tetragonal Ca5Pt2Ga (I4/mcm, no. 140)
functional: ML-r²SCAN
plasma energy ħω_p: 2.4 eV